Estimated by a model fitted to DFT

crystal  method  remark  ideal work of separation [J/m^2]
film of rhombohedral CdCl2(0001) on orthorhombic PtF4(110)  surrogate r2SCAN+rVV10  -  0.19
P63/mcm Ti5Si3(10-10) on Cmcm Gd3NbO7(010)  surrogate r2SCAN+rVV10  this method failed a lab check: work of separation  1.61
Pm-3m HoHg(111) on Pnnm In4Te3(010)  surrogate r2SCAN+rVV10  this method failed a lab check: work of separation  1.74
film of cubic Mo3Ge(100) on cubic Fe(100)  surrogate r2SCAN+rVV10  -  4.04
TiN(001) deposited on rock salt-structured TiC(001)  surrogate r2SCAN+rVV10  this method has passed no lab check, and failed one on pairs that react  1.36
film of rhombohedral AlF3(01-12) on rhombohedral Sb2TeSe2(0001)  surrogate r2SCAN+rVV10  -  0.22
film of tetragonal TiAl3(101) on rhombohedral LiPb(11-20)  surrogate r2SCAN+rVV10  -  1.6
P4/mmm CoPt(101) on P213 RuSi(110)  surrogate r2SCAN+rVV10  this method failed a lab check: work of separation  3.7
P63/mmc MnBi(10-10) on Pnma LaLuO3(100)  surrogate r2SCAN+rVV10  this method failed a lab check: work of separation  1.22
film of rhombohedral LaAlO3(01-12) on tetragonal BiOF(001)  surrogate r2SCAN+rVV10  -  0.81
Pm-3m ErMg(110) on Immm LiC(101)  surrogate r2SCAN+rVV10  this method failed a lab check: work of separation  1.13
film of orthorhombic PdGe(101) on cubic Pt(111)  surrogate r2SCAN+rVV10  -  3.57